Estimates for ideal, clean interfaces

R-3m Ba3Nb2O8(01-12) on Fm-3m BaO(100); estimated r2SCAN+rVV10; work of separation (WoS) 0.6 J/m^2
Sr(111) coating on diamond-type C(110); estimated r2SCAN+rVV10 (remark: this method failed its lab check); interfacial cleavage energy 2.6 J/m^2
Pd₃Sn(100) (Pm-3m)/ErSb(100) (Fm-3m) stack; estimated r2SCAN+rVV10; work of separation (WoS) 2.5 J/m^2
P4/mmm K2PtCl4(201) on P42/nmc HfO2(100); estimated r2SCAN+rVV10; work of separation (WoS) 0.6 J/m^2